Machine-learning estimates, not calculations

Q: What does ML-predicted HSE06 give for a Ca-for-Hf substitution neighboring a K-for-Hf substitution in monoclinic HfO₂ (remark: shallow levels aren't counted)?
A: The transition level above valence band (-1/-3) is 1.69 eV.

Q: What does estimated HSE06 give for Nb on Si's site next to interstitial vanadium (V, which isn't a vacancy) in 3C-SiC in F-43m (remark: shallow levels aren't counted)?
A: The transition level above valence band (+3/+2) is 0.54 eV.

Q: What does surrogate HSE06 give for an I-for-O substitution neighboring the Cl interstitial in rhombohedral LaAlO₃ in #167 (remark: shallow levels aren't counted)?
A: The transition level above valence band (+4/+3) is 0.54 eV.

Task: estimate the surrogate HSE06 result for substitutional Al neighboring substitutional vanadium in C in #227 (remark: shallow levels aren't counted).
Answer: transition level above valence band (+2/+1) 0.47 eV